Approximate values from a learned model for materials that may not exist:

With ML-DFT-r2SCAN, we obtain for AlZrRu2 (space group P4/mmm) a predicted energy band gap of 0.00 eV. With ML-DFT-r2SCAN, we obtain for Nb5Zr2Si (space group Pbam) a predicted energy band gap of 0.00 eV.